amorphous La62Te38 oxide by ML-r2SCAN+rVV10 (remark: a learned potential made the glass) → Young's modulus 56 GPa
amorphous Ge0.15As0.62Se0.23 by ML-r2SCAN+rVV10 (remark: a learned potential made the glass) → Young's modulus 25.8 GPa
amorphous Ta0.05P0.07Te0.88 by ML-r2SCAN+rVV10 (remark: a learned potential made the glass) → Young's modulus 20.1 GPa
amorphous As0.09Sb0.08Se0.83 by ML-r2SCAN+rVV10 (remark: a learned potential made the glass) → Young's modulus 13.6 GPa
amorphous Hf49Si38Zr10Al3 oxide by ML-r2SCAN+rVV10 (remark: a learned potential made the glass) → Young's modulus 106 GPa
amorphous Ge0.29Te0.12S0.59 by ML-r2SCAN+rVV10 (remark: a learned potential made the glass) → Young's modulus 15.2 GPa
amorphous Ti0.67Zr0.19Al0.14O1.93 by ML-r2SCAN+rVV10 (remark: a learned potential made the glass) → Young's modulus 132 GPa
amorphous C92Y8 at 3.100 g/cm³ by ML-r2SCAN+rVV10 (remark: a learned potential made the glass) → Young's modulus 568 GPa